Estimates, from a fitted model

# ML-estimated shear modulus [GPa]; ML-estimated Debye characteristic temperature [K]; ML-estimated atomic volume Ω [Å³ per atom]
CdZrNi2Sb2: 45, 284, 19.37
Cu0.9In0.9Se: 23, 201, 20.8
EuFe1.77Co0.23As2: 37, 249, 18.48
Mn2Ge3F16: 16, 278, 13.84
Ce0.66La0.34: 13, 133, 34.9
AuVO4: 22, 250, 13.87
MnTl2Ga: 16, 145, 21.6
CoFe1.6Cr0.4O4 (Fd-3m): 65, 538, 10.41
Zr2.43Ni2Sn0.57: 52, 312, 17.56
Na3GaF6: 26, 412, 12.36
Mg2Si0.7505Ge0.0395Sn0.2Sb0.01: 44, 501, 22.2
In2(FeGe)3: 50, 312, 16.02
Na2Cd(SnO3)2: 49, 399, 12.87
SnOsIn: 62, 267, 20.0
EuCuSe2: 24, 209, 22.5
Na3PbH5O6: 20, 332, 10.60
Ti2AlC0.1N0.9: 120, 734, 13.01
HfNd1.5Re0.5 (P63/mmc): 28, 178, 26.2
YSi1.94Os1.06C: 75, 370, 15.03
Co1.2Mg0.8SiO4 (Pnma): 71, 630, 10.44
SrKF3: 23, 336, 18.83
TaAsCr2O8: 100, 559, 10.80
Al0.736B0.064Co6.32W0.88: 100, 453, 11.52
MoCl6: 6.8, 170, 25.9
MnFe: 80, 448, 11.99
Rb2FeBi13Sb2: 12, 118, 34.1
Mn2ZnSb2: 25, 230, 23.4
Zn0.4Mn2.6O4: 58, 493, 10.73
Cd0.97Ru0.03O: 47, 338, 13.04
La2AlAs2: 38, 282, 26.3
K0.98Li0.02: 1.0, 90.5, 73.2
Ba0.05Sr0.95O: 56, 410, 17.33